Machine-learning estimates for known or invented materials (not simulated directly):

With ML-r2SCAN+rVV10 with HSE06 band edges, we obtain for single-layer ZrNCl contacted by WSi<sub>2</sub>(110) (remark: this method failed a lab check) a barrier height Φ<sub>Bn</sub> of 0.1 eV.

Calculations on single-layer MoSi<sub>2</sub>N<sub>4</sub> contacted by VS<sub>2</sub> with ML-r2SCAN+rVV10 with HSE06 band edges (remark: this method failed a lab check) yield a barrier height Φ<sub>Bn</sub> of 1.9 eV.

With ML-r2SCAN+rVV10 with HSE06 band edges, we obtain for single-layer BiOI contacted by ZrSiSe (remark: this method failed a lab check) a barrier height Φ<sub>Bn</sub> of 0.1 eV.

With ML-r2SCAN+rVV10 with HSE06 band edges, we obtain for single-layer MoSSe (S side down) contacted by Sb(01-12) (remark: this method failed a lab check) a barrier height Φ<sub>Bn</sub> of 0.2 eV.

With ML-r2SCAN+rVV10 with HSE06 band edges, we obtain for single-layer WSSe (S side down) contacted by Ti<sub>3</sub>C<sub>2</sub>Cl<sub>2</sub> (remark: this method failed a lab check) a barrier height Φ<sub>Bn</sub> of 0.6 eV.

With ML-r2SCAN+rVV10 with HSE06 band edges, we obtain for single-layer Bi<sub>2</sub>Se<sub>3</sub> contacted by Sb(01-12) (remark: this method failed a lab check) a barrier height Φ<sub>Bn</sub> of -0.7 eV.

Calculations on single-layer GeSe contacted by Bi(01-12) with ML-r2SCAN+rVV10 with HSE06 band edges (remark: this method failed a lab check) yield a barrier height Φ<sub>Bn</sub> of 1.0 eV.

With ML-r2SCAN+rVV10 with HSE06 band edges, we obtain for monolayer SnS on TiTe2 (remark: this method failed a lab check) a barrier height Φ<sub>Bn</sub> of 1.7 eV.